Learned estimates of DFT results for real and hypothetical materials (not simulated directly).

1. Tl2BiSbS4 in Imma: ML-r2SCAN+rVV10 heat of formation -0.42 eV per atom
2. ZrZnAl₂ in R3̄m: ML-r2SCAN meta-GGA heat of formation -0.44 eV per atom
3. RaNbO3 in P63/mmc: ML-r2SCAN meta-GGA heat of formation -2.99 eV per atom
4. Mg₂SnGe₂ in P4/mbm: ML-r2SCAN+rVV10 heat of formation -0.01 eV per atom
5. Sr2Ca4Bi3F2 in I4/mmm: ML-r2SCAN+rVV10 heat of formation -1.90 eV per atom
6. SrCa₄ZnSn₂Sb₂ in P3̄m1: ML-r2SCAN+rVV10 heat of formation -0.89 eV per atom
7. AgIn3As2Se2 in P-4m2: ML-HSE06+D3 heat of formation -0.40 eV per atom
8. K₂BaZn₂F₈ in R3̄m: ML-r2SCAN meta-GGA heat of formation -3.10 eV per atom